Neural-network predictions for real and hypothetical materials (not first-principles results).

crystal; method; remark; electron barrier from the first layer into the second [eV]
In0.4375Ga0.5625As0.8125P0.1875/Al0.375Ga0.625As on InP(110); ML-HSE06 with spin–orbit coupling; this method failed a lab check; 0.32
interface of Al0.3125In0.6875Sb with AlSb, pseudomorphic on Al0.75Ga0.25Sb(001); ML-HSE06 with spin–orbit coupling; this method failed a lab check; 0.31
interface of In0.75Ga0.25As0.5Sb0.5 with AlSb0.9375As0.0625, pseudomorphic on InP(001); ML-HSE06 with spin–orbit coupling; this method failed a lab check; 0.68
In0.1875Al0.125Ga0.6875N/In0.0625Ga0.9375N on GaN(0001); ML-HSE06 with spin–orbit coupling; this method failed a lab check; 0.20